Approximate values: calculated results with some random noise added.

The approximate r2SCAN+rVV10 with HSE06 band edges value of the valence offset (film less substrate) for P63/mmc WSe2(0001) on Pnma Na2S5(110) is 0.4 eV.
Note that the approximate HSE energy relative to the main interface site (in place of Si, in the third atomic layer of Si) for P in place of Ge or Si at the interface of Ge on Si(110) (1.59×10¹⁴ per cm²) is about 0.02 eV.
Applied to Pbcn calcium metaniobate (010)/P-43m Cu3VS4(110), approximate r2SCAN+rVV10 with HSE06 band edges gives the conduction offset (film less substrate) as 0.7 eV.
This section concerns S for Ge in the film (site 3, with 4 Ti and 3 Si as neighbours) at a contact of amorphous Ti0.50(Si,Ge)0.50 on Si0.5Ge0.5, wide sample 3, whose shift of the electron barrier in approximate r2SCAN (VASP, unrelaxed) is about 0.0 eV.
Approximate r²SCAN puts the transition level above valence band (+6/+4) for the carbon-silicon pair (C_O–Si_Hf) in monoclinic ZrHfO4 (Pc, chemically ordered alloy) (remark: the host may rearrange around C_O–Si_Hf(+6); C_O–Si_Hf(+6) may not be converged) at about 1.65 eV.
In the case of R-3c tellurium trioxide (01-12)/C2/c tantalum pentoxide (111), the conduction offset (film less substrate) from approximate r2SCAN+rVV10 with HSE06 band edges is -2.88 eV.
Modelling F on O's site next to a vacancy of O in alpha-quartz GeO2 (P3121) (remark: F_O–v_O(+3) may not be converged) with approximate r²SCAN, one finds that the transition level above valence band (+3/+1) is 0.85 eV.
System: Ca on Ga's site next to Si on Ga's site in beta-Ga2O3 (C2/m); functional: approximate HSE; binding energy (positive if they attract) (between neutral defects): about 4.0 eV.
For the binding energy (positive if they attract) (Si_As(-1) + Te_As(+1) → Si_As–Te_As(0)) of the silicon-tellurium pair (Si_As–Te_As) in cubic GaAs, approximate HSE yields 0.64 eV.
Note that the approximate r2SCAN+rVV10 with HSE06 band edges electron barrier for strontium molybdate (112) (scheelite type) covered by platinum(001) is 1.6 eV.
With exchange and correlation described by approximate HSE06 + spin-orbit coupling, the electron barrier from the first layer into the second for an AlP0.5As0.5/Al0.625In0.375P heterostructure on AlAs0.4375P0.5625(001) is about 0.01 eV.
In this work, the metastable transition level below conduction band (-1/-2) for the gallium-gallium pair (Ga_Ti–Ga_Ti) in rutile (TiO2) (remark: sensitive to the host's soft mode; Ga_Ti–Ga_Ti can rearrange into a lower defect) at the approximate HSE level is 2.7 eV.
Approximate r²SCAN puts the migration barrier (along [0 0 1]) for interstitial nickel (Ni_i) diffusion in zircon-type HfSiO4 (q = +2, unpaired electrons: 2) at about 0.66 eV.
We report the approximate HSE migration barrier (along [0 1 0]) for interstitial aluminum (Al_i) diffusion in ordered crystalline ZnGaInO4 (q = +3) (remark: r2SCAN's barrier changed by +0.46 eV from the smaller supercell to the larger, so it may not be converged in the cell's size; In r2SCAN a form with the displaced host atom further from the guest, or the host further rearranged, lies up to 0.2 eV below the lowest compact form) as about 1.9 eV.
Estimated transition level below conduction band (0/-1) for a missing boron atom in h-BN (P6_3/mmc) (remark: v_B can rearrange into a lower defect) (approximate HSE): 4.3 eV.
Property: migration barrier (within the (0 0 1) plane); system: interstitial chromium (Cr_i) diffusion in wurtzite ZnO (q = +3, unpaired electrons: 3); approximate HSE value: 0.95 eV.
Note on the silicon-silicon pair (Si_Ga–Si_Ga) in monoclinic ZnGaInO4 (P2/m, chemically ordered alloy): lowest energy found relative to the nearest pair (charge +2, 4.61 Å apart) with approximate r²SCAN is about 0.42 eV.
